Machine-learning estimates, not calculations

Crystal	Functional	Remark	Work of interfacial separation [J/m2]
Fm3̄m KI(100) with a Pm3̄n Mo₃Ga(100) overlayer	ML-estimated r²SCAN+rVV10	this method failed a lab check: work of separation	0.9
Pm-3m KMgF3(110) on Cc Ga2Se3(010)	ML-estimated r²SCAN+rVV10	-	0.6
Pm3̄m YB₆(111) with a P6/mmm SrAg₅(0001) overlayer	ML-estimated r²SCAN+rVV10	-	1.6
Cmcm Ca₃VN₃(010) with a R3̄c NaNO₃(0001) overlayer	ML-estimated r²SCAN+rVV10	-	0.8
Fm3̄m NaBr(110) with a P6̄m2 MoC(101̄0) overlayer	ML-estimated r²SCAN+rVV10	this method failed a lab check: work of separation	0.5
P4̄m2 InGaP₂(100) [zincblende (110)] with a Pnma CaSnO₃(100) overlayer	ML-estimated r²SCAN+rVV10	-	1.4
Fm3̄m Li₃Sb(111) with an Im3̄m Nb(100) overlayer	ML-estimated r²SCAN+rVV10	this method failed a lab check: work of separation	1.4
Pm3̄m TbMg(110) with a Pmmn Cu₃Sn(100) overlayer	ML-estimated r²SCAN+rVV10	-	2.2
R3̄c Ga₂O₃(0001) with a P4₂/mnm MoO₂(101) overlayer	ML-estimated r²SCAN+rVV10	this method failed a lab check: work of separation	1.4
I-42d CuGaS2(101) on Pnnm FeAs2(010)	ML-estimated r²SCAN+rVV10	-	0.7
Fm-3m Yb(110) on I41/amd YSi2(103)	ML-estimated r²SCAN+rVV10	-	1.9
P6/mmm LaZn₅(112̄1) with a Fm3̄m NbN(100) overlayer	ML-estimated r²SCAN+rVV10	-	1.7